Estimates, from a fitted model

ML-estimated highest Raman-active frequency [cm-1]
KClF<sub>6</sub>: 676
Hf<sub>2</sub>PbB: 541
Ag<sub>0.35</sub>Bi<sub>0.55</sub>I<sub>0.5</sub>Cl<sub>1.5</sub>: 247
trigonal F<sub>2</sub>PdC<sub>2</sub> (P-3m1): 1956
Rb<sub>3</sub>V<sub>5</sub>Se<sub>14</sub>: 350
Ba<sub>2</sub>V<sub>3</sub>HSe<sub>9</sub>: 725
AlBiS<sub>0.8</sub>O<sub>0.2</sub>Cl<sub>4</sub>: 611
NaLuRu<sub>2</sub>O<sub>8</sub>: 809
Sm<sub>4</sub>In<sub>21</sub>Ni<sub>10</sub>: 225
rubidium tetrachloropalladate(II): 328
SrVSi<sub>2</sub>O<sub>6</sub>: 1051
Nd0.9La0.1Ni0.72Bi2.14: 180
Rb<sub>2</sub>Te<sub>3</sub>MnO<sub>11</sub>: 796
LaAsGe: 243
LiNi: 454
SbB<sub>24</sub>Se<sub>3</sub>: 1076
Li17Te3CN5: 1077
Mn0.994Fe2.3Al0.003O3.701: 547
LiNa<sub>3</sub>(IrO<sub>3</sub>)<sub>2</sub>: 635
Dy2MgP2: 339
TmAuSb<sub>2</sub>: 159
V<sub>2</sub>SbF<sub>6</sub>: 587
Ge<sub>0.6</sub>Bi<sub>0.4</sub>: 188
F3NiTl: 417